Q: What does ML-r2SCAN+rVV10 with HSE06 band edges give for a 3C-Ag (110) contact on monoclinic Zn₂V₂O₇ (110), coincidence cell 2 (remark: this method failed a lab check)?
A: The barrier height ΦBn is 0.27 eV.

Task: estimate the ML-r2SCAN+rVV10 with HSE06 band edges result for a cubic ScAl₃ (110) contact on chalcopyrite CaGeN₂ (001) (remark: this method failed a lab check).
Answer: barrier height ΦBn 1.79 eV

Q: What does ML-r2SCAN+rVV10 with HSE06 band edges give for a tetragonal TaP (001) contact on cubic CaTe (100) (remark: this method failed a lab check)?
A: The barrier height ΦBn is 0.26 eV.

Q: What does ML-r2SCAN+rVV10 with HSE06 band edges give for an AlB2-type YbSi₂ (112̄0) contact on rhombohedral KTbS₂ (0001) (remark: this method failed a lab check; 4f levels left out)?
A: The barrier height ΦBn is 2.76 eV.

Q: What does ML-r2SCAN+rVV10 with HSE06 band edges give for a cubic MgAg (110) contact on orthorhombic Cd₂GeAs₄ (100) (remark: this method failed a lab check)?
A: The barrier height ΦBn is 0.49 eV.

Q: What does ML-r2SCAN+rVV10 with HSE06 band edges give for P63/mmc ZrNi3(10-11) on Pnma CaSnO3(100), fit 3 (remark: this method failed a lab check)?
A: The barrier height ΦBn is 0.12 eV.

Q: What does ML-r2SCAN+rVV10 with HSE06 band edges give for a cubic LaPb₃ (111) contact on hexagonal CuScO₂ (101̄0) (remark: this method failed a lab check)?
A: The barrier height ΦBn is 1.32 eV.

Task: estimate the ML-r2SCAN+rVV10 with HSE06 band edges result for a body-centered cubic Mo (110) contact on cubic Ag₂O (100) (remark: this method failed a lab check).
Answer: barrier height ΦBn 0.04 eV